Mo₂H₁₅C₄NO₄ in P3̄, #147 by ML-r2SCAN meta-GGA -> electronic dielectric permittivity ε_el (r2SCAN meta-GGA) 2.84